{"formula": "Hf2PS2 bilayer", "xc": "ML-r²SCAN+rVV10", "remark": "this method failed a lab check", "ideal work of separation [J m⁻²]": 0.324}
{"formula": "bilayer Zr3Se2", "xc": "ML-r²SCAN+rVV10", "remark": "this method failed a lab check", "ideal work of separation [J m⁻²]": 0.451}